Surrogate-model predictions

1. IrSi (101) [Pnma]/Cd (101̄0) [P6₃/mmc] interface: ML-predicted r2SCAN+rVV10 W_sep 1.84 J m⁻²
2. P6/mmm YGa2(0001) on P63mc CuI(11-20): ML-predicted r2SCAN+rVV10 (remark: this method failed a lab check: work of separation) W_sep 1.56 J m⁻²
3. YB₂ (101̄0) [P6/mmm]/HfC (100) [Fm3̄m] interface: ML-predicted r2SCAN+rVV10 W_sep 5 J m⁻²
4. Nb₂AlC (0001) [P6₃/mmc]/Ru₅Si₃ (110) [Pbam] interface: ML-predicted r2SCAN+rVV10 W_sep 5.33 J m⁻²
5. MnGa (001) [P4/mmm]/NdGa₂ (101̄2) [P6/mmm] interface: ML-predicted r2SCAN+rVV10 W_sep 2.73 J m⁻²
6. NbSe₂ (0001) [P6₃/mmc]/B₆As (011̄2) [R3̄m] interface: ML-predicted r2SCAN+rVV10 (remark: this method failed a lab check: work of separation) W_sep 1.26 J m⁻²
7. Sb (0001)/YF₃ (001) (β-YF3 structure) interface: ML-predicted r2SCAN+rVV10 (remark: this method failed a lab check: a work of adhesion's change between two substrates) W_sep 0.29 J m⁻²
8. Ni₃S₂ (213̄1) [R32]/Ga (100) [Cmce] interface: ML-predicted r2SCAN+rVV10 W_sep 0.92 J m⁻²
9. Y (0001)/ZnTiO₃ (101̄4) (ilmenite structure) interface: ML-predicted r2SCAN+rVV10 (remark: this method failed a lab check: a work of adhesion's change between two substrates) W_sep 2.99 J m⁻²
10. Os (101̄0) [P6₃/mmc]/ZrCoBi (110) [F4̄3m] interface: ML-predicted r2SCAN+rVV10 (remark: this method failed a lab check: work of separation) W_sep 3.87 J m⁻²
11. TiAl (110) [P4/mmm]/AgInTe₂ (001) [I4̄2d] interface: ML-predicted r2SCAN+rVV10 (remark: this method failed a lab check: work of separation) W_sep 1.81 J m⁻²
12. P4/mmm BaNb4O6(100) on P63/mmc PtSn(10-10): ML-predicted r2SCAN+rVV10 W_sep 2.19 J m⁻²
13. Y₄C₅ (010) [Pbam]/TiSi₂ (001) [Fddd] interface: ML-predicted r2SCAN+rVV10 W_sep 2.54 J m⁻²
14. Nb₂AlC (0001) [P6₃/mmc]/Pt (111) [Fm3̄m] interface: ML-predicted r2SCAN+rVV10 W_sep 6.07 J m⁻²
15. CdSe (110) [F4̄3m]/SrSiO₃ (100) [C2/c] interface: ML-predicted r2SCAN+rVV10 W_sep 0.67 J m⁻²
16. Fm-3m NiSi2(111) on Im-3m K(111): ML-predicted r2SCAN+rVV10 W_sep 1.06 J m⁻²
17. ScAl₃ (110) [Pm3̄m]/Ru (101̄1) [P6₃/mmc] interface: ML-predicted r2SCAN+rVV10 W_sep 4.35 J m⁻²
18. LiI (100) [Fm3̄m]/GeTe (100) [Fm3̄m] interface: ML-predicted r2SCAN+rVV10 W_sep 0.39 J m⁻²
19. Cmcm HfGe2(010) on Pmmn TaNi3(001): ML-predicted r2SCAN+rVV10 W_sep 3.78 J m⁻²
20. NbPd₃ (112) [I4/mmm]/B₁₃C₂ (0001) [R3̄m] interface: ML-predicted r2SCAN+rVV10 W_sep 4.04 J m⁻²
21. Hf (0001) [P6₃/mmc]/SnF₃ (111) [Fm3̄m] interface: ML-predicted r2SCAN+rVV10 (remark: this method failed a lab check: work of separation) W_sep 2.38 J m⁻²
22. P21212 Pd7Se4(010) on P63mc CdSe(10-10): ML-predicted r2SCAN+rVV10 (remark: this method failed a lab check: work of separation) W_sep 1.03 J m⁻²
23. ScB₂ (101̄1) [P6/mmm]/ErMg (111) [Pm3̄m] interface: ML-predicted r2SCAN+rVV10 W_sep 2.79 J m⁻²
24. Li₂ZrF₆ (101̄0) [P3̄1m]/Ba₃As₂O₈ (011̄2) [R3̄m] interface: ML-predicted r2SCAN+rVV10 W_sep 0.59 J m⁻²
25. P63/mmc Ti3SiC2(0001) on Cmcm YGe(001): ML-predicted r2SCAN+rVV10 W_sep 2.64 J m⁻²
26. KH (100) [Fm3̄m]/AlInP₂ (001) [P4̄m2] [zincblende (100)] interface: ML-predicted r2SCAN+rVV10 W_sep 0.86 J m⁻²
27. FePt (001) [P4/mmm]/Ni₃Sn₄ (201̄) [C2/m] interface: ML-predicted r2SCAN+rVV10 W_sep 3.49 J m⁻²
28. MgPSe₃ (0001) [R3̄]/AlInN₂ (110) [Pmc2₁] [wurtzite (10-10)] interface: ML-predicted r2SCAN+rVV10 W_sep 0.51 J m⁻²
29. P63/mmc Be(0001) on Fm-3m LaSb(100): ML-predicted r2SCAN+rVV10 W_sep 1.39 J m⁻²
30. CoGa (110) [Pm3̄m]/LaYO₃ (001) [Pnma] interface: ML-predicted r2SCAN+rVV10 (remark: this method failed a lab check: work of separation) W_sep 1.21 J m⁻²
31. Pm-3m NbIr3(110) on Im-3m W(110): ML-predicted r2SCAN+rVV10 W_sep 5.95 J m⁻²
32. V₂AlC (0001) [P6₃/mmc]/Pm (0001) [P6₃/mmc] interface: ML-predicted r2SCAN+rVV10 W_sep 3.34 J m⁻²